# A fitted model's guesses for real and hypothetical materials

When the cadmium nickel oxide Cd₃₁NiO₃₂ in Pm-3m is calculated with ML-r2SCAN, the orientation-averaged linear expansion coefficient α(300 K) is 12.0 ppm/°C. We ran ML-r2SCAN+rVV10 on K₂AuB₃CN₂ in C2 and found that its shear modulus G is 38.4 GPa. We ran ML-HSE06 on MgBeTe2 in P41212 and found that its high-frequency dielectric constant ε∞ is 5.74. We ran ML-r2SCAN+rVV10 on the cesium potassium zirconium iodide Cs₂K₃ZrI₉ in P-1 and found that its electron effective mass m* is 4.8 m_0. When the Zn/a-HfSiO₄ interface, with 7 interfacial O atoms per nm² is calculated with ML-r2SCAN (remark: a learned potential made the glass), the unrelaxed W_sep is 2.09 J/m². We ran ML-r2SCAN+U+rVV10 on the chromium tin oxide Cr₂SnO₄ in R-3m and found that its shear modulus G is 26.9 GPa. We ran ML-r2SCAN+rVV10 on amorphous As20Ga2Te78 (remark: a learned potential made the glass) and found that its density is 5.55 g cm⁻³. When TeLaMg₂ (101) in P4/nmm is calculated with ML-r2SCAN, the specific surface energy is 0.65 J/m². We ran ML-r2SCAN+rVV10 on Ra₃Sr₃Sn₂Se₄S₄ in P-1 and found that its hole effective mass mp* is 1.42 m_0. When the holmium silver telluride HoAgTe₂ in I4₁md is calculated with ML-DD-RSH-CAM (remark: 4f levels left out), the estimated VBM–CBM gap is 1.25 eV. We ran ML-r2SCAN on YMgSi4Ag2Pd2 in P1 (remark: without LO-TO splitting) and found that its top zone-centre optical mode is 439 cm^-1. We ran ML-r2SCAN+rVV10 with HSE06 band edges on an orthorhombic InI(010)/cubic CdSe(100) heterostructure and found that its hole barrier from InI into CdSe is 0.77 eV. When a film of YIn₃ on AlN(10-10) is calculated with ML-r2SCAN, the interfacial energy is 1.53 J/m². When SrAs₂Se₄ (010) in P1 is calculated with ML-r2SCAN, the specific surface energy is 0.24 J/m². We ran ML-r2SCAN+rVV10 with HSE06 band edges on an orthorhombic perovskite NdScO₃(100)/tetragonal CuGaS₂(101) heterostructure (remark: 4f levels left out) and found that its hole barrier from NdScO₃ into CuGaS₂ is -2.33 eV. We ran ML-r2SCAN on a (0001)-oriented surface of La₅In₉ intermetallic in R-3m and found that its work function is 3.06 eV.